Surrogate-model predictions

## BeO (space group P63mc), La on the Be site paired with a Be vacancy with charge -1, wurtzite
estimated r2SCAN results
diffusion barrier: 2.65 eV

## CaF2 (space group Fm-3m), migration of interstitial Br, fluorite-type, charge +3
estimated r2SCAN results
energy barrier for diffusion (excluding formation): 1.77 eV

## GaN, Sc in interstitial configuration with charge +3, wurtzite
estimated r2SCAN results
migration enthalpy: 1.69 eV

## ZnTe (space group F-43m), -1 state of vacancy-assisted W on Zn sites (with V_Zn), zinc-blende
surrogate r2SCAN results
migration energy: 1.78 eV

## Si (space group Fd-3m), vacancy-mediated Re diffusion, diamond-cubic, on Si's site, paired with a vacancy of Si, charge 0
ML-estimated HSE06 results
migration barrier: 2.04 eV

## germanium, interstitial Mn atom in the +3 charge state
estimated r2SCAN results
long-range migration barrier: 0.62 eV

## α-quartz SiO2, C atom at an interstitial site with charge +4
estimated r2SCAN results
activation energy for migration: 1.43 eV

## zinc-blende ZnS, vanadium diffusing interstitially, q=+2
ML-r2SCAN results
migration barrier: 1.26 eV

## SiGe (space group F-43m), interstitial C atom in the -1 charge state, ordered zinc-blende
ML-r2SCAN results
migration barrier: 0.74 eV

## Y3Al5O12 (space group Ia-3d), diffusing Be interstitials, q = +2, garnet
ML-predicted r2SCAN results
rate-limiting migration barrier: 0.91 eV

## Sc2O3 (space group Ia-3), Y_Sc–V_Sc complex in charge state -3, bixbyite
surrogate HSE06 results
migration enthalpy: 2.73 eV

## SnO2, N_int^-3, rutile
estimated HSE06 results
activation energy for migration: 1.47 eV

## ZnO (space group P63mc), indium migration by the interstitial mechanism, wurtzite, charge +3
surrogate r2SCAN results
diffusion barrier: 1.11 eV

## bulk hexagonal BN, Cr_int with charge +2
ML-r2SCAN results
long-range migration barrier: 0.54 eV

## rhombohedral LiTaO3, Br atom at an interstitial site [-1]
ML-r2SCAN results
long-range migration barrier: 1.06 eV

## W (space group Im-3m), P(W) diffusing via V(W), bcc
surrogate r2SCAN results
migration barrier: 1.92 eV

## TiO2, Au in interstitial configuration carrying total charge -1, rutile
ML-estimated r2SCAN results
diffusion barrier: 0.93 eV

## HfO2 (space group Pca21), diffusing In interstitials, q = +3, polar orthorhombic
surrogate HSE06 results
migration barrier: 2.13 eV

## GaAs (space group F-43m), Sn migration by the interstitial mechanism, zinc-blende, charge +4
ML-estimated r2SCAN results
migration barrier: 1.89 eV

## rutile GeO2, Pt in interstitial configuration, q = 0
estimated r2SCAN results
hopping barrier for long-range diffusion: 0.89 eV

## Y2O3 (space group Ia-3), +3 state of N interstitial, bixbyite
ML-r2SCAN results
migration energy: 0.99 eV

## La2O3 (space group P-3m1), Ta interstitial carrying total charge +2, hexagonal
ML-r2SCAN results
energy barrier for diffusion (excluding formation): 1.56 eV